Estimates, from a fitted model

# ML-estimated Debye temperature [K]; ML-estimated formation enthalpy [eV per atom]
S$_{3}$Bi [No. 223], 200, -0.25
Na$_{0.88}$Ta$_{3}$O$_{0.36}$N$_{3.64}$, 400, -1.29
LiPd$_{2}$Sb, 220, -0.63
PdTe$_{0.35}$Bi$_{0.65}$, 160, -0.38
EuCoAs, 260, -0.86
ErCrSb3, 220, -0.52
Sb$_{3}$Ni, 240, -0.17
Ce6Tl11Cr2Pt, 150, -0.41
LaAl$_{9}$Ni, 420, -0.32
LaAg$_{0.25}$Eu$_{0.75}$, 130, -0.12
MnAl6Co6 [Immm], 580, -0.48
Ni$_{0.99}$Sn$_{0.01}$, 460, -0.02
ErPtSi3, 350, -0.79
Gd2Ti2S7, 320, -1.85
CuHgSb, 180, -0.01
ClNi, 230, -0.67
GePdGd, 260, -1.00
DyGeW2C, 310, -0.37
LiFeTi$_{2}$O$_{6}$, 600, -2.77
Ga$_{3}$Co$_{5}$, 400, -0.22
Fe$_{0.97}$Ca$_{0.03}$S, 300, -0.56
Lu$_{2}$GaPd$_{2}$, 210, -0.92
Eu$_{11}$Ir$_{4}$, 130, -0.40
Zr4Ga6Ni7, 380, -0.65